RhAs (rhodium monoarsenide) (Pnma, orthorhombic); ML-r2SCAN; mean interband ε2 from 800 to 2500 nm 23.5
LiZnSiNi₂SnC₆ (I4mm, tetragonal); ML-r2SCAN; mean interband ε2 from 800 to 2500 nm 15.6
potassium barium tantalum oxide (KBa₃Ta₄O₁₂) (Im-3m, cubic); ML-r2SCAN; mean interband ε2 from 800 to 2500 nm 0.1
In₄Sb₃Se (I4/mmm, tetragonal); ML-r2SCAN+rVV10; mean interband ε2 from 800 to 2500 nm 13.5
Nb-Pt-Au compound Nb₃Pt₂Au₃ (P-62m, hexagonal); ML-r2SCAN; mean interband ε2 from 800 to 2500 nm 46.7
Zr-Sc-Hg compound Zr₈Sc₂₁Hg₃ (Pmm2, orthorhombic); ML-r2SCAN; mean interband ε2 from 800 to 2500 nm 40.7
Ca₆InGa₂Co₆Ni₃ (P3m1, trigonal); ML-r2SCAN; mean interband ε2 from 800 to 2500 nm 31.7
Mg2W (C2/m); ML-r2SCAN; mean interband ε2 from 800 to 2500 nm 33.0
Ru-Sn compound Ru₃Sn₄ (C2/m, monoclinic); ML-r2SCAN; mean interband ε2 from 800 to 2500 nm 26.0
calcium gold germanide (Ca₃Au₂Ge₂) (C2/m, monoclinic); ML-r2SCAN; mean interband ε2 from 800 to 2500 nm 16.2
Y2Pd4ScSn3 (P-4m2); ML-r2SCAN; mean interband ε2 from 800 to 2500 nm 31.3
Y₂Mg₆Sc₄Fe₃Ni₉ (Pm, monoclinic); ML-r2SCAN; mean interband ε2 from 800 to 2500 nm 43.2
Sc-Ag-Zn compound ScAg₄Zn₃ (P4/mmm, tetragonal); ML-r2SCAN; mean interband ε2 from 800 to 2500 nm 37.8
calcium palladium antimonide (CaPd₂Sb₂) (C2/m, monoclinic); ML-r2SCAN; mean interband ε2 from 800 to 2500 nm 19.1
Sc-V-Ga compound ScV₂Ga₄ (I4/mmm, tetragonal); ML-r2SCAN; mean interband ε2 from 800 to 2500 nm 24.3
Al₂Bi₃P₆Au₄ (C2/m, monoclinic); ML-r2SCAN; mean interband ε2 from 800 to 2500 nm 16.3
CaY₃Sn₁₈Au₃Se₂₀ (C2/m, monoclinic); ML-r2SCAN+rVV10; mean interband ε2 from 800 to 2500 nm 15.5
Sr-Sn-In compound Sr₄SnIn₃ (Pmm2, orthorhombic); ML-r2SCAN; mean interband ε2 from 800 to 2500 nm 14.6
Ca2Ni2Ga3Sn (Cmmm); ML-r2SCAN; mean interband ε2 from 800 to 2500 nm 29.4
platinum cobalt silicide (Pt₂CoSi) (Fmmm, orthorhombic); ML-r2SCAN; mean interband ε2 from 800 to 2500 nm 39.8
Ca-Cu-Ru-Pb compound Ca₁₅CuRu₄Pb₉ (F-43m, cubic); ML-r2SCAN; mean interband ε2 from 800 to 2500 nm 25.3
Ni-Mg-Ir-Pd compound Ni₂Mg₄IrPd (Amm2, orthorhombic); ML-r2SCAN; mean interband ε2 from 800 to 2500 nm 40.3
Mn-Ir compound Mn₃Ir (P4/mmm, tetragonal); ML-r2SCAN; mean interband ε2 from 800 to 2500 nm 24.6
barium aluminum zinc oxide (Ba₂Al₁₁Zn₆O₁₂) (R-3m, rhombohedral); ML-r2SCAN; mean interband ε2 from 800 to 2500 nm 9.3
Y₃MgPd₂CuAl₂ (Amm2, orthorhombic); ML-r2SCAN; mean interband ε2 from 800 to 2500 nm 34.1
O3Cu4Zn2 (C2/m); ML-r2SCAN; mean interband ε2 from 800 to 2500 nm 7.7
Nb-Ru compound Nb₈Ru (I4/mmm, tetragonal); ML-r2SCAN; mean interband ε2 from 800 to 2500 nm 46.9
Sr-Ag-Ga-Al compound Sr₂Ag₄Ga₃Al (P-4m2, tetragonal); ML-r2SCAN; mean interband ε2 from 800 to 2500 nm 33.7
YMg₃Ga₂Cu₃Pt₃ (I-4, tetragonal); ML-r2SCAN; mean interband ε2 from 800 to 2500 nm 48.9
La-Rh-Au compound La₆Rh₃Au (P3₂21, trigonal); ML-r2SCAN; mean interband ε2 from 800 to 2500 nm 40.4
Zr5BeCu4 (P4/mmm); ML-r2SCAN; mean interband ε2 from 800 to 2500 nm 41.0
ZrMn2CoAs2P3 (P3m1); ML-r2SCAN; mean interband ε2 from 800 to 2500 nm 30.7